Learned estimates of DFT results for real and hypothetical materials

LaPt₃B (P4mm) by ML-r²SCAN => Poisson ratio (ν) 0.341
Y₇Mg₇Sc₄ (P4/mmm) by ML-r²SCAN => reflectance at 650 nm 56.9 %